Machine-learning estimates, not calculations

According to surrogate r²SCAN+rVV10, P4/mmm MnPt(001) on Fm-3m NbN(100) has an interface separation energy of 2.72 J m-2.
At the surrogate r²SCAN+rVV10 level, orthorhombic LaRh(001)/hexagonal Hf5Ge3(10-10) shows an interface separation energy of 2.99 J m-2.